A fitted model's guesses for known or invented materials (not simulated directly).

Compound & Space group & Case & Theory & Remark & Result \\
\hline
zircon-type HfSiO$_4$(101) with a chalcopyrite MgGeP$_2$(100) overlayer & - & - & ML-r2SCAN+rVV10 & this method failed a lab check & ideal work of separation (W$_{sep}$) 1.19 J/m2 \\
trigonal K$_2$Tl$_2$Ge$_2$O$_7$ & P-3m1, #164 & - & ML-r2SCAN & - & average electron effective mass 0.57 mₑ \\
hexagonal CrSb(10-11)/CdSe$_2$(100) [Pa-3] & - & - & ML-r2SCAN+rVV10 with HSE06 band edges & this method failed a lab check & electron injection barrier 0.95 eV \\
melt-quenched amorphous lanthanum-antimony-selenium (27 at.% La, 9 at.% Sb and 64 at.% Se) & - & - & ML-r2SCAN+rVV10 & a learned potential made the glass & modulus of elasticity 36.0 GPa \\
interface of PbTiO$_3$ with CaZrO$_3$ grown on LaSc$_{0.5}$In$_{0.5}$O$_3$(001) & - & - & an ML model of a dielectric-dependent hybrid + spin-orbit coupling & this method failed a lab check & valence band step from CaZrO$_3$ to PbTiO$_3$ 1.46 eV \\
amorphous Mg48Ti42Lu10 oxide & - & - & ML-r2SCAN+rVV10 & a learned potential made the glass & mass density (ρ) 4.28 g/cm3 \\
Ta3Mo2O12 & Pbcn & (100) surface & ML-r2SCAN & - & CO adsorption energy (r2SCAN) -1.10 eV \\
SrGe2O6 & P-31m & Sr migration by the interstitial mechanism, charge: 2, path: the easiest & ML-HSE06 on a learned potential's paths & - & diffusion energy barrier 1.00 eV \\
BeCo/Si(111) Schottky contact & - & - & ML-r2SCAN & - & energy per unit interface area -0.42 J/m2 \\
tetragonal BaCd$_4$Te$_2$S$_3$ & P-4m2, #115 & - & ML-HSE06 & - & estimated bandgap 1.55 eV \\
SnBeSi2S6 & I4/mcm & - & ML-r2SCAN+rVV10 & - & estimated bandgap 2.21 eV \\
tetragonal La$_2$Ir$_2$Pt & P4/mbm, #127 & - & ML-r2SCAN & - & plasma frequency 2.74 eV \\